1. AlPSb (18.75% Sb)/AlPSb (6.25% Sb) heterostructure on AlAs$_{0.5}$Sb$_{0.5}$(001): ML-HSE06+SOC (remark: this method failed a lab check) electron barrier from the first layer into the second -0.06 eV
2. InGaSb (31.25% In)/AlGaSb (12.5% Al) heterostructure on GaSb(001): ML-HSE06+SOC (remark: this method failed a lab check) electron barrier from the first layer into the second 0.19 eV
3. InAlP (68.75% In)/gallium phosphide heterostructure on In$_{0.125}$Ga$_{0.875}$P(001): ML-HSE06+SOC (remark: this method failed a lab check) electron barrier from the first layer into the second 0.15 eV
4. ZnCdSe (68.75% Zn)/Hg$_{0.6875}$Zn$_{0.3125}$S$_{0.75}$Se$_{0.25}$ heterostructure on Zn$_{0.75}$Cd$_{0.25}$Se(001): ML-HSE06+SOC (remark: this method failed a lab check) electron barrier from the first layer into the second -1.03 eV
5. InGaAs (62.5% In)/indium antimonide heterostructure on InAs(001): ML-HSE06+SOC (remark: this method failed a lab check) electron barrier from the first layer into the second 0.73 eV
6. SiGe (46.875% Ge)/germanium heterostructure on Si$_{0.75}$Ge$_{0.25}$(001): ML-HSE06+SOC (remark: this method failed a lab check) electron barrier from the first layer into the second 0.22 eV
7. SiGe (84.375% Ge)/SiGe (12.5% Ge) heterostructure on Si(001): ML-HSE06+SOC (remark: this method failed a lab check) electron barrier from the first layer into the second -0.28 eV
8. zinc selenide/GaPSb (37.5% Sb) heterostructure on AlAs$_{0.9375}$Sb$_{0.0625}$(001): ML-HSE06+SOC (remark: this method failed a lab check) electron barrier from the first layer into the second 0.24 eV
9. MgSSe (62.5% Se)/InGaAs (37.5% In) heterostructure on InAs(110): ML-HSE06+SOC (remark: this method failed a lab check) electron barrier from the first layer into the second -1.23 eV
10. InPSb (6.25% Sb)/gallium antimonide heterostructure on InP(110): ML-HSE06+SOC (remark: this method failed a lab check) electron barrier from the first layer into the second 0.46 eV
11. Al$_{0.875}$Ga$_{0.125}$As$_{0.25}$Sb$_{0.75}$/Al$_{0.5}$Ga$_{0.5}$As$_{0.1875}$Sb$_{0.8125}$ heterostructure on GaSb(110): ML-HSE06+SOC (remark: this method failed a lab check) electron barrier from the first layer into the second -0.15 eV
12. Al$_{0.0625}$Ga$_{0.9375}$As$_{0.875}$P$_{0.125}$/MgSSe (56.25% Se) heterostructure on GaAs$_{0.75}$Sb$_{0.25}$(001): ML-HSE06+SOC (remark: this method failed a lab check) electron barrier from the first layer into the second 0.48 eV
13. AlGaAs (56.25% Al)/magnesium sulfide heterostructure on ZnTe(001): ML-HSE06+SOC (remark: this method failed a lab check) electron barrier from the first layer into the second 0.41 eV
14. Hg$_{0.5625}$Mg$_{0.4375}$S$_{0.625}$Se$_{0.375}$/ZnSeTe (6.25% Te) heterostructure on InP(001): ML-HSE06+SOC (remark: this method failed a lab check) electron barrier from the first layer into the second 0.87 eV
15. Mg0.1875Zn0.8125O/Al0.875Ga0.125N on AlN(0001): ML-HSE06+SOC (remark: this method failed a lab check) electron barrier from the first layer into the second 1.36 eV
16. InAlAs (31.25% In)/GaAsP (50% P) heterostructure on InP(001): ML-HSE06+SOC (remark: this method failed a lab check) electron barrier from the first layer into the second -0.32 eV
17. GaAsSb (50% Sb)/gallium arsenide heterostructure on InP(001): ML-HSE06+SOC (remark: this method failed a lab check) electron barrier from the first layer into the second -0.24 eV
18. InAs0.875Sb0.125/CdSe on GaSb(110): ML-HSE06+SOC (remark: this method failed a lab check) electron barrier from the first layer into the second 0.28 eV
19. zinc selenide/Al$_{0.875}$Ga$_{0.125}$As$_{0.75}$P$_{0.25}$ heterostructure on GaAs(001): ML-HSE06+SOC (remark: this method failed a lab check) electron barrier from the first layer into the second 0.07 eV
20. indium phosphide/GaAsP (18.75% P) heterostructure on In$_{0.25}$Al$_{0.75}$As(110): ML-HSE06+SOC (remark: this method failed a lab check) electron barrier from the first layer into the second -0.08 eV
21. Hg0.375Cd0.625Se0.5625Te0.4375/In0.4375Al0.5625As0.125Sb0.875 on CdTe(001): ML-HSE06+SOC (remark: this method failed a lab check) electron barrier from the first layer into the second 0.86 eV
22. SiGe (15.625% Ge)/AlGaAs (31.25% Al) heterostructure on Si$_{0.59}$Ge$_{0.41}$(001): ML-HSE06+SOC (remark: this method failed a lab check) electron barrier from the first layer into the second 0.56 eV
23. HgMgS (68.75% Hg)/Hg$_{0.0625}$Zn$_{0.9375}$Se$_{0.375}$Te$_{0.625}$ heterostructure on GaSb(001): ML-HSE06+SOC (remark: this method failed a lab check) electron barrier from the first layer into the second 1.12 eV
24. Si0.875Sn0.125/Si0.0625Ge0.9375 on In0.4375Ga0.5625P(001): ML-HSE06+SOC (remark: this method failed a lab check) electron barrier from the first layer into the second 0.41 eV
25. In0.75Al0.25P/AlAs on Al0.4375Ga0.5625As(001): ML-HSE06+SOC (remark: this method failed a lab check) electron barrier from the first layer into the second -0.05 eV
26. In$_{0.6875}$Ga$_{0.3125}$As$_{0.625}$P$_{0.375}$/In$_{0.0625}$Al$_{0.3125}$Ga$_{0.625}$As heterostructure on CdS$_{0.8125}$Te$_{0.1875}$(001): ML-HSE06+SOC (remark: this method failed a lab check) electron barrier from the first layer into the second 0.38 eV
27. AlGaN (12.5% Al)/InGaN (12.5% In) heterostructure on GaN(0001): ML-HSE06+SOC (remark: this method failed a lab check) electron barrier from the first layer into the second -0.50 eV
28. Zn$_{0.875}$Cd$_{0.0625}$Mg$_{0.0625}$Se/In$_{0.3125}$Ga$_{0.6875}$As$_{0.5}$P$_{0.5}$ heterostructure on GaAs(001): ML-HSE06+SOC (remark: this method failed a lab check) electron barrier from the first layer into the second -0.07 eV
29. InGaN (12.5% In)/aluminum phosphide heterostructure on GaN(0001): ML-HSE06+SOC (remark: this method failed a lab check) electron barrier from the first layer into the second 0.15 eV
30. AlAsSb (68.75% Sb)/MgS$_{0.3125}$Se$_{0.1875}$Te$_{0.5}$ heterostructure on InAs(001): ML-HSE06+SOC (remark: this method failed a lab check) electron barrier from the first layer into the second 0.09 eV
31. In0.5Ga0.5As/Al0.5Ga0.5As0.375Sb0.625 on GaSb(001): ML-HSE06+SOC (remark: this method failed a lab check) electron barrier from the first layer into the second 0.94 eV
32. InGaP (50% In)/InAlP (56.25% In) heterostructure on Ge(110): ML-HSE06+SOC (remark: this method failed a lab check) electron barrier from the first layer into the second -0.02 eV